# ML estimates (not calculations)

HgCd2Se3 [Imm2]
functional: ML-r2SCAN
electronic permittivity by r2SCAN: 8

BaCa2O3 [P1]
functional: ML-HSE06
electronic permittivity: 3.5

Bi8Sb7PO32 [P-1]
functional: ML-r2SCAN
electronic permittivity by r2SCAN: 4.9

Cs3Ca2TiReBO9 [C2/c]
functional: ML-r2SCAN
electronic permittivity: 3.8

YBi4Fe5O15 [P1]
functional: ML-HSE06, on the structure from r2SCAN+U
electronic permittivity: 5.9

Fe2VO5 [C2/c]
functional: ML-r2SCAN
electronic permittivity by r2SCAN: 7.8

Y(SO3)Cl [P1]
functional: ML-r2SCAN
electronic permittivity: 2.9

Ba4Sr2Cd3Mo3O18 [Fm-3m]
functional: ML-r2SCAN
electronic permittivity: 4.8